ML-r2SCAN with HSE06 band edges gives Cu-site Mg in lapieite (CuNiSbS3) (remark: further charges may be stable) a trap level E_t − E_v (0/+) of 1.26 eV.
ML-HSE06 predicts that Pb-site Cs in Pb2WO5 (C2/m, no. 12) (remark: further charges may be stable) has a trap level E_t − E_v (0/+) of 0.51 eV.
ML-r²SCAN predicts that NaC4 (C2/m, no. 12) has a ρ(300 K) of 8.4 μΩ·cm.
ML-HSE06 gives Mg3Cr4GaSi12RuO36 (P1, no. 1) a high-frequency dielectric constant ε_∞ of 2.98.
ML-r2SCAN+rVV10 predicts that a film of Zr5Te4(110) [I4/m] on Si3Ge(112) [P-4m2] [diamond structure (110)] (remark: this method failed a lab check) has a work of separation (WoS) of 1.32 J m⁻².
ML-r²SCAN predicts that amorphous zirconium-aluminum-silicon (29 at.% Zr, 21 at.% Al and 50 at.% Si) (remark: a learned potential made the glass) has a density of 4.65 g/cm3.
ML-r²SCAN gives the amorphous SiO2/HfO2 interface modified by an oxide layer of 50 at.% C and 50 at.% Ta on a cation basis (remark: a learned potential made the glass; this method failed a lab check; the HfO2 is largely crystalline) a ΔVt of -0.405 V.
ML-r2SCAN+rVV10 gives Mg2BiI (C2/c) a formation energy from the elements of -0.57 eV/atom.
ML-r2SCANh gives ZrTaN3 (R-3) an estimated band gap E_g of 2.79 eV.
an ML model of a dielectric-dependent hybrid + spin-orbit coupling gives β-AlGaO3/β-In0.5Ga1.5O3 on β-Al0.25In0.25Ga1.5O3(001) (remark: this method failed a lab check) a CBM of the second layer relative to the first layer of -1.13 eV.
ML-r2SCAN with hybrid band edges gives Hf0.8Sc0.2O1.38N0.35 in contact with 1L-WSe2 (remark: a learned potential made the glass; this method failed a lab check) an electron barrier height of 1.48 eV.
an ML model of a dielectric-dependent hybrid + spin-orbit coupling gives β-Al0.5In0.5GaO3/β-AlIn0.25Ga0.75O3, pseudomorphic on β-Ga2O3(001) (remark: this method failed a lab check) a VBM of the first layer relative to the second layer of 0.37 eV.
ML-r2SCAN+rVV10 gives C7NBrF4 (Pna21, no. 33) a hole effective mass m_h* of 5.8 m_0.
ML-r2SCAN+rVV10 predicts that I4/m CsAgO(110) on Fm-3m Li2O(111) (remark: this method failed a lab check) has a work of separation (WoS) of 0.34 J m⁻².
ML-r2SCAN+rVV10 predicts that Fr3SbTe4 (I-43m) has an estimated band gap E_g of 1.02 eV.
ML-DD-r2SCANH with spin-orbit coupling gives Cu2GeS3 (Fdd2, no. 43) an estimated band gap E_g of 1.04 eV.
ML-r²SCAN gives Cr5B6 (Cmmm, no. 65) an estimated band gap E_g of 0.00 eV.
ML-RPBE predicts that the Pd7Au4Cd (10-1) surface (P-1, no. 2) has a workfunction of 4.85 eV.
ML-r2SCAN+rVV10 predicts that the NiBr2F8 (011) surface (P-1, no. 2) (from the bulk band edges) has an IP of 8.74 eV.
ML-r²SCAN predicts that Zr4GeC (Pmmn, no. 59) has a formation energy from the elements of -0.70 eV/atom.
ML-r2SCAN+rVV10 with HSE06 band edges gives a MoSe2(0001) [P63/mmc]/NiO(100) [Fm-3m] stack a VBM of the film relative to the substrate of 0.56 eV.
ML-r²SCAN gives Li2Ti3AgO6 (Fd-3m, no. 227) a ρ(300 K) of 91 μΩ·cm.
ML-r²SCAN predicts that ZrO2 with a BaZr overlayer (remark: a learned potential made the glass; this method failed a lab check) has an effective workfunction Φ_eff of 3.56 eV.
ML-r2SCAN+rVV10 gives amorphous Si67Sb33 oxide (remark: a learned potential made the glass) a formation energy of -2.44 eV/atom.
an ML model of the study of adsorption in HSE06+D4 (starting from r2SCAN's structures) gives the Pr2Si3Ga (20-1) surface (Cm, no. 8) a hydrogen adsorption energy E_ads at the HSE06-D4 level of -0.33 eV.
an ML model of a dielectric-dependent hybrid + spin-orbit coupling gives YInO3/Sr0.5Pb0.5Zr0.5Sn0.5O3 on CaZr0.75Ti0.25O3(001) (remark: this method failed a lab check) a CBM of the second layer relative to the first layer of -0.35 eV.
ML-r²SCAN gives a neutral vacant O site in MgInAlO4 (P4122, no. 91) (O-rich limit) an energy of formation of 5.01 eV.
ML-r2SCAN+rVV10 predicts that Ag4HfSe4 (I-42m, no. 121) has a hole effective mass m_h* of 1.33 m_0.
ML-r2SCAN+rVV10 with HSE06 band edges predicts that the CoSi(100) [P213]/GeTe(100) [Fm-3m] contact (remark: this method failed a lab check) has an n-type Schottky barrier height of 0.36 eV.
ML-r2SCAN+rVV10 predicts that a Cu3Au(111)/Al-terminated LiAlO2(101) (γ-LiAlO2 type) stack (remark: this method failed a lab check) has an interfacial cleavage energy of 1.23 J m⁻².
ML-r2SCAN+U+rVV10 predicts that Ba3SrOs2O9 (P-3m1, no. 164) has a B_0 of 133 GPa.
ML-r2SCAN+rVV10 predicts that monolayer ZrSe2 on Mg(0001) has a work of adhesion W_adh for rigid separation of 0.76 J m⁻².